# Approximate values from a learned model (not calculations)

formula	space group	case	method	result
Mg₃In₂Te₆	R3	-	ML-r2SCAN+rVV10 shifted to the HSE06 gap	predicted onset above band gap 0.117 eV
half-Heusler LiBeAs	-	-	ML-r2SCAN meta-GGA	predicted least direct gap slope with log volume -1.01 eV
Rh₃Ge₂	Cmcm	-	ML-r2SCAN meta-GGA	plasmonic quality −ε1/ε2 at 633 nm 0.01
La2SnVO6	P21/c	-	ML-r2SCAN+U and HSE06	strongest infrared line's intensity 1093 km/mol
Pm3̄m ScAl₃(111)/I4/mmm OsAl₂(101) stack	-	-	ML-r2SCAN+rVV10	shortest distance across 2.52 Å
La₂ThRu₆	Pn3̄	-	ML-r2SCAN meta-GGA	largest atomic moment 0.39 μB
La₂AlZn₂Rh₂Au	P6̄m2	-	ML-r2SCAN meta-GGA	mean interband ε2 from 800 to 2500 nm 40.5
Ca₃Ge₂O₇	P2₁/c	calculated at 300 K	ML-r2SCAN meta-GGA	frequency below which heat is carried (90%) 204 cm-1